Surrogate-model predictions

When the Ag_C-Be_i pair in C (space group Fd-3m) is calculated with estimated HSE06, the binding energy (positive if they attract) (Ag_C(-2) + Be_i(+1) → Ag_C–Be_i(-1)) is 4.34 eV.
We ran ML-predicted HSE06 on Ba on the Zr site paired with Ca at a Zr site in baddeleyite (ZrO2) and found that its binding energy of the pair in charge state -2 is 0.92 eV.
We ran ML-HSE06 on a complex of Lu at a Ga site and interstitial Cl in wurtzite GaN (space group P63mc) and found that its pair binding energy (Lu_Ga(0) + Cl_i(+1) → Lu_Ga–Cl_i(+1)) is 0.39 eV.
When nitrogen substituting for oxygen beside lanthanum substituting for gallium in β-Ga2O3 is calculated with ML-predicted HSE06, the binding energy (positive if they attract) (between neutral defects) is -0.35 eV.